In place of calculations or measurements, all entries below give a machine-learned model's estimate of what the named method would yield. Some random noise has been added.

With exchange and correlation described by ML-r2SCAN, the best-site segregation energy (interface minus semiconductor interior) for the In-on-Si substitution at the interface that Si(111) forms with CuGa2 (remark: an idealized interface) is about -0.58 eV.
The defect-defect binding energy obtained with ML-HSE06 for the nearest-neighbour pair of one H atom in place of a host Si atom and substitutional Na on the Ge site in SiGe (remark: all defects neutral) is 3.2 eV.
The ML-HSE06 result for the pair binding energy (energy of the isolated neutral defects minus that of the neutral pair) of a defect pair in zinc-blende CdTe with the Hf-on-Cd substitution next to the Cl-on-Te substitution is 0.6 eV.
Method: ML-r2SCAN+rVV10; property: work of separation (relaxed separated slabs minus the joined interface, per unit area, with the impurity on its preferred side); structure: a film of Re(0001) on Pb-ended tetragonal perovskite-type PbTiO3(100) with a sheet density of 1.1e15 Cr atoms per cm² at the interface (remark: this method failed a lab check: a work of adhesion's change between two substrates); value: 2.6 J/m².
For the binding energy (neutral pair relative to its separate neutral parts, positive if bound) of one Nb atom in an interstitial position immediately neighbouring Br occupying one P site in GaP, ML-HSE06 yields 0.77 eV.
Using ML-HSE06, we find that the trapping energy (energy released when the neutral cluster binds one more neutral interstitial) for the complex formed when vanadium at an interstitial site joins a monovacancy with two Sn substituted in its first shell in silicon is 2.51 eV.
According to ML-HSE06, the pair binding strength (energy by which the neutral pair lies below its separate neutral constituents) for a vacant Si site directly beside C at a site normally held by Si in SiGe, ordered as zinc blende (the real alloy is random) equals -0.1 eV.
The ML-HSE06 functional places the incremental binding energy (separate cluster and interstitial minus the combined complex, all neutral) for the defect in Si (Fd-3m) made by adding Ti at an interstitial site to a complex of one vacancy and one Se on adjoining lattice sites at about 2.9 eV.
Turning to an interstitial N atom with an extra vanadium atom between lattice sites as its nearest neighbour in wurtzite BeO (remark: all defects neutral), the ML-HSE06 defect-defect binding energy amounts to about 5.9 eV.
Q: What is the ML-r2SCAN segregation energy (negative when the best interface site is more stable than a site inside the semiconductor) for one Te atom in place of a host Si atom at the boundary between SiGe(001) and a film of PdSn3 (remark: an idealized interface)? A: about -1.63 eV.
Q: What is the ML-r2SCAN relaxed work of separation (impurity left on the energetically preferred surface) for the Ga(010)/TaB(111) (CrB structure) interface after the addition of F at 11.7 atoms per nm² (remark: not checked against measurements)? A: 1.06 J/m2.
For Br at a site normally held by N immediately neighbouring Ta on the B sublattice in cubic BN, the pair binding strength (energy by which the neutral pair lies below its separate neutral constituents) at the ML-HSE06 level of theory is -0.34 eV.
In this work, the dopant segregation energy (positive if the dopant prefers the semiconductor interior to every interface site) for the Sc interstitial at an interface site in the Y2In (relaxed from COD 1539401)/Si(111) stack (remark: an idealized interface) at the ML-r2SCAN level is about -0.8 eV.
Using ML-HSE06, we find that the neutral-pair binding energy (positive when the pair is more stable than its separate neutral parts) for an extra Al atom between lattice sites with one Be atom in place of a host Ge atom as its nearest neighbour in SiGe is about 2.4 eV.
For a defect pair in wurtzite ZnO with a single In atom replacing Zn next to the Ni-on-Zn substitution, the defect binding energy (pair and separate parts all uncharged, positive means bound) at the ML-HSE06 level of theory is 1.0 eV.
We consider interstitial F located at the Si(111)/YGa (relaxed from COD 2310244) boundary (remark: an idealized interface), for which the ML-r2SCAN interfacial dopant segregation energy is -4.6 eV.
